Surrogate-model predictions

Calculations on P63mc CdSe(10-10) on I4/mmm Dy2O2Te(101) with ML-predicted r2SCAN+rVV10 yield a work per unit area to separate the interface into two free surfaces of 0.59 J/m².
With ML-predicted r2SCAN+rVV10, we obtain for β-Ta2N(10-10) on a B2 TbMg(100) substrate a work per unit area to separate the interface into two free surfaces of 3.23 J/m².
With ML-predicted r2SCAN+rVV10, we obtain for cubic MgPd(110) on an orthorhombic IrGe(001) substrate a work per unit area to separate the interface into two free surfaces of 2.45 J/m².
With ML-predicted r2SCAN+rVV10, we obtain for orthorhombic V3B4(110) on a L10 MnPt(001) substrate a work per unit area to separate the interface into two free surfaces of 4.14 J/m².